Surrogate-model predictions

{"compound": "α-quartz SiO2", "space_group": "P3221", "system": "single C interstitial as a nearest neighbour of Al substituting for Si", "method": "ML-HSE06", "charge-neutral pair binding energy [eV]": 3.78}
{"compound": "2H-MoS2", "space_group": "P63/mmc", "system": "substitutional Zr on the Mo site directly beside Nb substituting for Mo", "method": "ML-estimated HSE06", "charge-conserving binding energy for Nb_Mo(-1) + Zr_Mo(-2) → Nb_Mo–Zr_Mo(-3) [eV]": -0.96}